Machine-learning estimates, not calculations

MoSi2-type OsAl2(001)/SiO2(110) (I-42d) by surrogate r²SCAN+rVV10 → work of separation 2.04 J/m²